A fitted model's guesses for known or invented materials.

hexagonal La9Mg8Cu7Si3Rh4 (P6/mmm, No. 191) was studied in ML-r2SCAN, where its density of states at the Fermi level equals 0.607 per eV per atom.

orthorhombic V2MnGa3 (Cmmm, No. 65) was studied in ML-r2SCAN, where its density of states at the Fermi level equals 0.374 per eV per atom.

hexagonal Ba2Sr4Mg6Ge3 (P-6, No. 174) was studied in ML-r2SCAN, where its density of states at the Fermi level equals 0.470 per eV per atom.

Within ML-r2SCAN, orthorhombic K4Cd3Ag (Amm2, No. 38) is found to have a density of states at the Fermi level of 0.546 per eV per atom.

BaMg6Au4 (P-6m2) was studied in ML-r2SCAN, where its density of states at the Fermi level equals 0.450 per eV per atom.

monoclinic Pd8AgSe2 (Cm, No. 8) was studied in ML-r2SCAN, where its density of states at the Fermi level equals 0.539 per eV per atom.

tetragonal CrPd6Ag (P4/mmm, No. 123) was studied in ML-r2SCAN, where its density of states at the Fermi level equals 1.22 per eV per atom.

tetragonal Sc4CuAuN2 (P4/mmm, No. 123) was studied in ML-r2SCAN, where its density of states at the Fermi level equals 0.473 per eV per atom.

orthorhombic Cu5In4Ga2 (Pbam, No. 55) was studied in ML-r2SCAN, where its density of states at the Fermi level equals 0.271 per eV per atom.

Within ML-r2SCAN, triclinic ordered Sr0.5Ca0.5AuSi (P1, No. 1) is found to have a density of states at the Fermi level of 0.377 per eV per atom.

tetragonal NiPd4GaSb (P4/mmm, No. 123) was studied in ML-r2SCAN, where its density of states at the Fermi level equals 0.189 per eV per atom.

tetragonal Pu2Pt2Sn (P4/mbm, No. 127) was studied in ML-r2SCAN, where its density of states at the Fermi level equals 1.06 per eV per atom.

Within ML-r2SCAN, La4Sb3AsRh4O24 (Cm) is found to have a density of states at the Fermi level of 0.152 per eV per atom.

Zr4CoPd3 (Pm) was studied in ML-r2SCAN, where its density of states at the Fermi level equals 0.662 per eV per atom.

Within ML-r2SCAN, monoclinic Ni3Pt2Cu2 (C2/m, No. 12) is found to have a density of states at the Fermi level of 0.87 per eV per atom.

orthorhombic InCo6Ga5 (Cmmm, No. 65) was studied in ML-r2SCAN, where its density of states at the Fermi level equals 0.307 per eV per atom.